Every entry in this file is a machine-learned estimate of what the listed functional would return, not a calculated or measured result. Some random noise has been added.

Applied to a Na–C defect pair (Na_i–C_Se) in 2H-WSe2, surrogate HSE06 gives the complex binding energy for neutral defects (energy cost of separating the pair) as 1.5 eV.
The surrogate r2SCAN relaxed work of adhesion for the Ta(110)/HfO₂(101) (tetragonal zirconia structure) stack with 7.4 O atoms per square nanometre between the layers (remark: not checked against measurements) is 1.3 J/m^2.
With the surrogate HSE06 functional, the capture energy (drop in energy on adding one neutral interstitial to the neutral cluster) for the complex formed when the Pd_i defect joins a monovacancy with four Sb substituted in its first shell in diamond cubic Si (Fd-3m) works out to 1.1 eV.
With the surrogate r2SCAN functional, the interfacial work of separation for HfO₂(-111) (baddeleyite structure) covered first with an amount of S equivalent to 0.17 ML and then with Au(111) (remark: not checked against measurements) works out to about 0.3 J/m^2.
The short answer is that the surrogate r2SCAN best-site segregation energy (interface minus semiconductor interior) for an extra Ti atom between lattice sites at the plane of contact between Cr (bcc) and SiGe(110) (remark: an idealized interface) is about -2.6 eV.
System: the NiAl(110)/N-terminated TaN(11-21) (ε-TaN structure) interface after the addition of O at a coverage of 0.83 ML (remark: this method has passed no lab check, and failed one on pairs that react); functional: surrogate r²SCAN+rVV10; relaxed adhesion energy (work per area to split the interface, minimized over which surface keeps the impurity): 2.76 J/m^2.
Using surrogate HSE06, we find that the complex binding energy (> 0 is attractive) for neutral pair from neutral constituents for Sc on Ge's site next to Sr on Ge's site in zinc-blende SiGe (F-43m, an ordered alloy) is 0.87 eV.
Estimated association energy for neutral defects (energy released on pairing) for Mo$_{\mathrm{i}}$-W$_{\mathrm{Ge}}$ in germanium (surrogate HSE06): about 2.15 eV.
In surrogate r2SCAN, the interface segregation energy (lowest-energy interface site minus semiconductor bulk site) associated with interstitial Cr in the interfacial region of Au (fcc)/Ge(110) (remark: an idealized interface) is about -2.3 eV.
The trapping energy (energy released when the neutral cluster binds one more neutral interstitial) obtained with surrogate HSE06 for an interstitial Co atom bound to a complex of one vacancy and two N on adjoining lattice sites in diamond-cubic Ge is 2.2 eV.
Question: For Sn-terminated Zr₂SnC(0001) (211 MAX structure) covered first with C at an areal density of 2.9 nm^-2 and then with Pb(001) (remark: not checked against measurements), what is the interfacial work of separation in surrogate r2SCAN? Answer: 0.25 J/m^2.
The neutral-interstitial binding energy for the vacancy-centred Mg3V cluster in Si with Hf at an interstitial site attached, according to surrogate HSE06, is about 1.76 eV.
Method: surrogate r2SCAN; property: work of separation (relaxed, with the impurity staying on whichever surface gives the lower energy); structure: the interface between Pb(111) and Hf-terminated HfB₂(0001) (aluminium diboride structure) containing Ti at 6.5 atoms per nm² (remark: not checked against measurements); value: 2.7 J/m^2.
The value we adopt for the surrogate HSE06 total complex binding energy (summed formation energies of the neutral constituents minus that of the neutral cluster) of the vacancy-dopant cluster Mg2Be2V in silicon-I is 6.0 eV.
Surrogate HSE06 puts the binding energy Eb for neutral pair from neutral constituents (positive = bound) for the bismuth-scandium pair (Bi_N–Sc_i) in zinc-blende boron nitride at 0.3 eV.
For reference, the surrogate r2SCAN segregation energy for the Ti interstitial located at the Ge(110)/GdSi boundary (remark: an idealized interface) is -3.50 eV.
